Surrogate-model predictions

- Fm-3m Rh(110) on Pm-3m PdCu3(110): estimated r²SCAN+rVV10 work of separation 5.01 J/m²
- trigonal Sb$_2$Te(0001)/orthorhombic TlF(100) junction: estimated r²SCAN+rVV10 (remark: this method failed a lab check: work of separation) work of separation 0.27 J/m²
- tetragonal Nb$_3$B$_2$(110)/hexagonal Pt$_2$Ge(10$\bar{1}$0) junction: estimated r²SCAN+rVV10 work of separation 4.8 J/m²
- P4/mbm Hf3Ge2(100) on P4/mmm CuAu(101): estimated r²SCAN+rVV10 work of separation 3.09 J/m²
- hexagonal WB$_2$(0001)/low-BaSi$_2$O$_5$(100) junction: estimated r²SCAN+rVV10 (remark: this method failed a lab check: work of separation) work of separation 0.32 J/m²
- trigonal Ti$_3$O(0001)/hexagonal Ru$_2$B$_3$(10$\bar{1}$1) junction: estimated r²SCAN+rVV10 work of separation 5.86 J/m²
- orthorhombic Ni$_2$Si(101)/rhombohedral RbSmS$_2$(0001) junction: estimated r²SCAN+rVV10 (remark: this method failed a lab check: work of separation) work of separation 0.45 J/m²
- hexagonal YCu$_5$(0001)/orthorhombic PdSi(101) junction: estimated r²SCAN+rVV10 work of separation 2.96 J/m²
- orthorhombic Cu$_2$GeTe$_3$(101)/orthorhombic CaSO$_4$(001) junction: estimated r²SCAN+rVV10 (remark: this method failed a lab check: work of separation) work of separation 0.26 J/m²
- Pm-3m TiRu(110) on P63/mmc Ti2AlN(10-10): estimated r²SCAN+rVV10 work of separation 2.77 J/m²
- B-terminated NbB$_2$(0001) with a Cr(110) overlayer: estimated r²SCAN+rVV10 (remark: this method has passed no lab check, and failed one on pairs that react) work of separation 4.87 J/m²
- hexagonal YSi$_2$(10$\bar{1}$1)/trigonal Co$_2$AlSi$_2$(01$\bar{1}$1) junction: estimated r²SCAN+rVV10 work of separation 2.12 J/m²
- Im-3m V(100) on Fm-3m LiH(100): estimated r²SCAN+rVV10 (remark: this method failed a lab check: work of separation) work of separation 0.83 J/m²
- cubic LaPt$_2$(110)/cubic AlP(110) junction: estimated r²SCAN+rVV10 (remark: this method failed a lab check: work of separation) work of separation 2.04 J/m²
- I41/amd LuPO4(110) on R-3 ZnSnF6(01-12): estimated r²SCAN+rVV10 work of separation 0.8 J/m²
- P-43m Cu3NbS4(110) on I-42d CuGaSe2(110): estimated r²SCAN+rVV10 work of separation 0.7 J/m²
- hexagonal Ta$_2$AlC(0001)/hexagonal Mo$_2$GaC(0001) junction: estimated r²SCAN+rVV10 work of separation 6.84 J/m²
- hexagonal Zn(0001)/t-ZrO$_2$(100) junction: estimated r²SCAN+rVV10 (remark: this method failed a lab check: work of separation) work of separation 0.84 J/m²
- rutile-type IrO$_2$(100)/marcasite-type NiSb$_2$(010) junction: estimated r²SCAN+rVV10 work of separation 1.73 J/m²
- cubic CaO(100)/rhombohedral IrF$_3$(10$\bar{1}$1) junction: estimated r²SCAN+rVV10 work of separation 1.72 J/m²
- Al(111) (Fm-3m)/BaSnF6(10-10) (R-3): estimated r²SCAN+rVV10 (remark: this method failed a lab check: work of separation) work of separation 0.7 J/m²
- P63/mmc Ti3SiC2(0001) on Fm-3m SnTe(100): estimated r²SCAN+rVV10 (remark: this method failed a lab check: work of separation) work of separation 3 J/m²
- cubic PtAl(100)/monoclinic Ta$_2$Se$_3$(10$\bar{1}$) junction: estimated r²SCAN+rVV10 work of separation 0.92 J/m²
- tetragonal MnIr(110)/tetragonal AlGaAs$_2$(100) [zincblende (110)] junction: estimated r²SCAN+rVV10 (remark: this method failed a lab check: work of separation) work of separation 2.58 J/m²
- monoclinic As$_2$Te$_3$(100)/tetragonal AgLaOS(001) junction: estimated r²SCAN+rVV10 work of separation 0.65 J/m²
- double perovskite Ca$_3$WO$_6$(001)/orthorhombic Pb$_2$OClF(010) junction: estimated r²SCAN+rVV10 work of separation 0.54 J/m²
- face-centered cubic Pt(100)/rhombohedral LaAlO$_3$(01$\bar{1}$2) junction: estimated r²SCAN+rVV10 (remark: this method failed a lab check: work of separation) work of separation 1.73 J/m²
- Sr-terminated SrSnO$_3$(010) with an Ag(001) overlayer: estimated r²SCAN+rVV10 (remark: this method failed a lab check: a work of adhesion's change between two substrates) work of separation 0.84 J/m²
- rhombohedral MgPSe$_3$(0001)/hexagonal K$_3$P(10$\bar{1}$0) junction: estimated r²SCAN+rVV10 work of separation 0.39 J/m²
- hexagonal Tc(10$\bar{1}$1)/cubic VN(100) junction: estimated r²SCAN+rVV10 work of separation 3.2 J/m²
- cubic Fe(110)/enargite-type Cu$_3$PSe$_4$(010) junction: estimated r²SCAN+rVV10 (remark: this method failed a lab check: work of separation) work of separation 2.12 J/m²
- trigonal Ni$_2$In$_3$(01$\bar{1}$1)/tetragonal Mo$_2$N(101) junction: estimated r²SCAN+rVV10 work of separation 3.3 J/m²